These calculated values have been blurred a little, so none is exact

Calculations on Hf incorporated on the Al sublattice adjacent to Zr incorporated on the Al sublattice in corundum (Al2O3) with approximate HSE06 yield a (-1/-2) charge transition level below the CBM of 0.42 eV.
Calculations on a missing O atom in monoclinic HfO2 with approximate HSE06 yield a (0/-1) charge transition level above the VBM of 5.39 eV.
With approximate HSE06, we obtain for Na migration by the interstitial mechanism in SrTiO3 (I4/mcm) (tetragonal, charge +1) a 3D migration barrier of 0.85 eV.
With approximate HSE06, we obtain for Cl incorporated on the C sublattice adjacent to a missing C atom in 4H-SiC (remark: Cl_C–v_C(+1) has rearranged away from the named sites) an E_bind for (Cl_C-V_C)^• from Cl_C^• + V_C^× (positive if bound) of 2.83 eV.
Calculations on an Au substitutional adjacent to interstitial Si in Si with approximate HSE06 yield an E_bind for (Au_Si-Si_i)′ from Au_Si′ + Si_i^× (positive if bound) of 2.77 eV.
Calculations on N on C's site next to a vacancy of C in C (Fd-3m) with approximate HSE06 yield an E_bind for (N_C-V_C)^× from N_C^• + V_C′ (positive if bound) of 3.09 eV.
Calculations on C incorporated on the Ga sublattice adjacent to F incorporated on the N sublattice in GaN with approximate HSE06 yield an E_bind for (C_Ga-F_N)^× from C_Ga^• + F_N^× + e⁻ (positive if bound) of 1.83 eV.
Calculations on B on Si's site next to interstitial H in zinc-blende SiGe (F-43m) (an ordered alloy) with approximate HSE06 (remark: B_Si–H_i(0) can rearrange into a lower defect; B_Si–H_i(-2) can rearrange into a lower defect; at or just beyond a band edge in HSE06) yield a (0/-2) charge transition level above the VBM of 0.98 eV.
Calculations on Mg incorporated on the Sc sublattice adjacent to Mg incorporated on the Sc sublattice in C-type Sc2O3 with approximate HSE06 (remark: the host may rearrange around Mg_Sc–Mg_Sc(+1); the host may rearrange around Mg_Sc(+1)) yield an E_bind for (Mg_Sc-Mg_Sc)^• from Mg_Sc^× + Mg_Sc^• (positive if bound) of 1.03 eV.
Calculations on Al incorporated on the Ge sublattice adjacent to N incorporated on the O sublattice in rutile GeO2 (P42/mnm, No. 136) with approximate HSE06 yield an E_bind for neutral defects (positive if bound) of -0.13 eV.
Calculations on Mo incorporated on the W sublattice adjacent to a missing W atom in 2H-WSe2 (P63/mmc, No. 194) with approximate HSE06 yield a (-2/-3) charge transition level above the VBM of 1.44 eV.
Calculations on B incorporated on the Si sublattice adjacent to N incorporated on the O sublattice in zircon-type HfSiO4 with approximate HSE06 yield a (-1/-2) charge transition level above the VBM of 2.95 eV.
Calculations on Si on Zn's site next to a vacancy of O in wurtzite ZnO (P63mc) with approximate HSE06 (remark: Si_Zn–v_O(+4) may not be converged) yield an E_bind for (Si_Zn-V_O)^•••• from Si_Zn^•• + V_O^•• (positive if bound) of -1.54 eV.